Estimates for ideal, clean interfaces

estimated r2SCAN+rVV10 gives cubic LaMg3 (110) on top of cubic LuPd (110) a work of separation (WoS) of 1.93 J m-2.
estimated r2SCAN+rVV10 predicts that a Cu3Au (111)/MgF2 (110) (rutile type) stack (remark: this method failed a lab check: a work of adhesion's change between two substrates) has an interfacial cleavage energy of 0.53 J m-2.
estimated r2SCAN+rVV10 gives P63/mmc BaNiO3(11-20) on P42/mnm MgSb2O6(001) a work of separation (WoS) of 1.79 J m-2.
estimated r2SCAN+rVV10 predicts that cubic CaSe (100) on top of cubic NaBr (100) has a work of separation (WoS) of 0.69 J m-2.